At the ML-r2SCAN+rVV10 level, amorphous Si88Sr12 oxide (remark: a learned potential made the glass) shows a mean bond length of 1.80 Å.
At the ML-r2SCAN+rVV10 level, non-crystalline SnO<sub>2</sub>-GeO<sub>2</sub>-Al<sub>2</sub>O<sub>3</sub> (molar ratio 50.6:37.1:12.4) (remark: a learned potential made the glass) shows a mean bond length of 1.94 Å.
According to ML-r2SCAN+rVV10, a-C<sub>30</sub>W<sub>70</sub> (2.364 g/cm3) (remark: a learned potential made the glass) has a mean bond length of 2.25 Å.
According to ML-r2SCAN meta-GGA, amorphous Co64B25Hf11 (remark: a learned potential made the glass) has a mean bond length of 2.45 Å.
According to ML-r2SCAN+rVV10, amorphous Al75Nb25 oxide (remark: a learned potential made the glass) has a mean bond length of 1.86 Å.
According to ML-r2SCAN+rVV10, non-crystalline HfO<sub>2</sub>-Al<sub>2</sub>O<sub>3</sub>-TiO<sub>2</sub> (molar ratio 43.1:19.8:37.1) (remark: a learned potential made the glass) has a mean bond length of 1.98 Å.
According to ML-r2SCAN+rVV10, amorphous Se54Sn46 oxide (remark: a learned potential made the glass) has a mean bond length of 1.96 Å.
According to ML-r2SCAN+rVV10, non-crystalline Se<sub>43</sub>Te<sub>35</sub>Ge<sub>22</sub> (remark: a learned potential made the glass) has a mean bond length of 2.51 Å.
According to ML-r2SCAN+rVV10, non-crystalline La<sub>2</sub>O<sub>3</sub>-Sc<sub>2</sub>O<sub>3</sub>-TiO<sub>2</sub> (molar ratio 32:28:40) (remark: a learned potential made the glass) has a mean bond length of 2.25 Å.
At the ML-r2SCAN+rVV10 level, non-crystalline Al<sub>2</sub>O<sub>3</sub>-doped La<sub>2</sub>O<sub>3</sub> (16 mol% Al<sub>2</sub>O<sub>3</sub>) (remark: a learned potential made the glass) shows a mean bond length of 2.39 Å.
At the ML-r2SCAN+rVV10 level, non-crystalline La<sub>2</sub>O<sub>3</sub>-HfO<sub>2</sub>-ZrO<sub>2</sub> (molar ratio 27.4:40.8:31.8) (remark: a learned potential made the glass) shows a mean bond length of 2.29 Å.
At the ML-r2SCAN meta-GGA level, a-Ni<sub>90</sub>Ti<sub>10</sub> (remark: a learned potential made the glass) shows a mean bond length of 2.50 Å.
According to ML-r2SCAN+rVV10, amorphous Ni88Ti12 oxide (remark: a learned potential made the glass) has a mean bond length of 2.05 Å.
According to ML-r2SCAN+rVV10, non-crystalline SnO<sub>2</sub>-Al<sub>2</sub>O<sub>3</sub>-Ta<sub>2</sub>O<sub>5</sub>-In<sub>2</sub>O<sub>3</sub> (molar ratio 74.2:14.5:5.7:5.7) (remark: a learned potential made the glass) has a mean bond length of 2.02 Å.
According to ML-r2SCAN+rVV10, non-crystalline TiO<sub>2</sub>-Ga<sub>2</sub>O<sub>3</sub> (molar ratio 71:29) (remark: a learned potential made the glass) has a mean bond length of 1.92 Å.
According to ML-r2SCAN meta-GGA, amorphous Co93C3B2P2 (remark: a learned potential made the glass) has a mean bond length of 2.47 Å.